crystal & theory & remark & static dielectric constant \\
\hline
melt-quenched amorphous Zr$_{0.73}$W$_{0.24}$Ta$_{0.03}$O$_{2.26}$ & ML-r²SCAN & a learned potential made the glass & 19.5 \\